Machine-learning estimates, not calculations

crystal & space group & case & functional & remark & result \\
\hline
4H-SiC & - & Be_Si-Se_C complex & surrogate HSE06 & shallow levels aren't counted & +1/0 level, VBM-referenced 0.05 eV \\
anatase TiO2 & - & Ca on the Ti sublattice directly beside Br substituting for O & surrogate HSE06 & shallow levels aren't counted & transition level above valence band (+3/+1) 1.03 eV \\
InP & F-43m & C hopping via vacancies, zinc-blende, on P's site, paired with a vacancy of P, charge 0 & ML-r2SCAN & - & kinetic barrier to long-range diffusion 2.22 eV \\
h-BN & P63/mmc & Mg on B's site next to a vacancy of N & ML-predicted HSE06 & - & stabilization energy of the pair in Mg_B(0) + v_N(+1) → Mg_B–v_N(+1) 3.79 eV \\
InGaZnO4 & P2/m & substitutional F on the O sublattice paired with S replacing an O atom, an ordered alloy & ML-HSE06 & - & binding energy when E_F lies at the conduction band's bottom 0.17 eV \\
α-Al2O3 & - & complex of substitutional Si on the O site and S at a site normally held by O at nearest-neighbour separation & ML-predicted HSE06 & - & binding energy (attraction positive) for S_O(0) + Si_O(+2) → S_O–Si_O(+2) 1.76 eV \\
quartz (SiO2) & P3221 & Br_O-K_i pair & estimated HSE06 & - & binding energy with the Fermi level at the conduction band's bottom 0.12 eV \\
BeO & P63mc & +2 state of Pd(i), wurtzite & ML-r2SCAN & - & diffusion barrier 1.34 eV \\
diamond-cubic Ge & Fd-3m & Ag at a site normally held by Ge in the first coordination shell of Na on the Ge sublattice & surrogate HSE06 & shallow levels aren't counted & 0/-1 level, VBM-referenced 0.21 eV \\
diamond & - & Sn on the C sublattice in the first coordination shell of the Si_C substitutional defect & surrogate HSE06 & - & binding energy (positive if they attract) (between neutral defects) -3.18 eV \\
silicon & - & N-on-Si substitution adjacent to the Si interstitial & ML-predicted HSE06 & - & association energy for N_Si(0) + Si_i(+1) → N_Si–Si_i(+1) 3.59 eV \\
wurtzite GaN & - & Hf_Ga-Ga_i pair & ML-predicted HSE06 & - & binding energy (positive if they attract) (Fermi level at mid-gap) -0.89 eV \\
β-Si3N4 & P63/m & iron in place of one silicon atom next to manganese at a silicon site & surrogate HSE06 & - & energy lowering upon pairing, Fe_Si(-1) + Mn_Si(0) → Fe_Si–Mn_Si(-1) 0.51 eV \\
HfO2 & Pca21 & Li replacing a Hf atom paired with Mg on the Hf site & ML-estimated HSE06 & - & pair binding energy (Li_Hf(0) + Mg_Hf(-1) → Li_Hf–Mg_Hf(-1)) 1.5 eV \\
zinc-blende BAs & - & nearest-neighbor pair of a Cl atom at an interstitial site and Ta on the B site & surrogate HSE06 & shallow levels aren't counted & (+1/0) level measured from the valence band maximum 1.17 eV \\
rutile GeO2 & - & nearest-neighbor pair of an extra, interstitial Mn atom and Be replacing a Ge atom & surrogate HSE06 & - & neutral-state association energy 6.4 eV \\
bixbyite In2O3 & - & Mg_In-S_O pair & ML-HSE06 & - & neutral binding energy 1.2 eV \\
zinc-blende GaAs & F-43m & Cu on the Ga site paired with Ge at a Ga site & surrogate HSE06 & shallow levels aren't counted & depth of the 0/-1 level below the CBM 1.09 eV \\
beta-Ga2O3 & - & F at a site normally held by O with Sr on the Ga sublattice as its nearest neighbour & ML-estimated HSE06 & - & fixed-charge binding energy for F_O(+1) + Sr_Ga(-1) → F_O–Sr_Ga(0) 0.94 eV \\
zinc-blende CdTe & F-43m & complex of Ta replacing a Cd atom and an extra, interstitial K atom & estimated HSE06 & - & neutral complex dissociation energy -0.24 eV \\
alpha-SnO & - & In substituting for Sn next to an extra, interstitial Be atom & surrogate HSE06 & - & association energy for In_Sn(-1) + Be_i(+2) → In_Sn–Be_i(+1) 0.69 eV \\
rutile SnO2 & - & interstitial Be next to interstitial N & ML-HSE06 & shallow levels aren't counted & +4/+3 ionization level above the VBM 0.43 eV \\
rock-salt MgO & - & N interstitial immediately neighbouring the H interstitial & surrogate HSE06 & shallow levels aren't counted & CBM-referenced depth of ε(+4/+3) 6.53 eV \\
bulk 2H-WSe2 & - & Pd on interstitial sites in charge state 0 & surrogate r2SCAN & - & hopping barrier for long-range diffusion 1.03 eV \\
wurtzite AlN & - & extra Cr atom between lattice sites adjacent to C on the N sublattice & ML-HSE06 & - & binding energy (positive if they attract) (between neutral defects) 3.54 eV \\
hexagonal La2O3 & - & first-neighbour pair formed by Mg substituting for La and a vacant La site & ML-predicted HSE06 & - & binding energy of the pair in charge state -2 0.44 eV \\
zinc-blende ZnS & F-43m & nearest-neighbor pair of Ti substituting for Zn and a Nb atom occupying a Zn site & ML-predicted HSE06 & shallow levels aren't counted & transition level above valence band (+2/+1) 1.63 eV \\
rhombohedral lanthanum aluminate & R$\bar{3}$c & interstitial vanadium diffusion, +5 charge state & ML-r²SCAN & - & migration barrier 2.56 eV \\
alpha-CaF2 & - & interstitial N atom as a nearest neighbour of the Cu interstitial & ML-predicted HSE06 & - & binding energy of the neutral pair 4.62 eV \\
wurtzite ZnO & - & complex of a F atom occupying an O site and Re in place of one Zn atom & ML-HSE06 & - & reaction energy gain for F_O(+1) + Re_Zn(+3) → F_O–Re_Zn(+4) -1.83 eV \\
HfSiO4 & - & Ni in interstitial configuration carrying total charge +1, zircon-type & ML-predicted r2SCAN & - & hopping barrier for long-range diffusion 0.45 eV \\
HfZrO4 & Pc & complex of the Sr_Hf substitutional defect and substitutional Ge on the Hf site at nearest-neighbour separation, an ordered alloy & ML-predicted HSE06 & - & binding energy (positive if they attract) (Ge_Hf(0) + Sr_Hf(0) → Ge_Hf–Sr_Hf(0)) 1.09 eV \\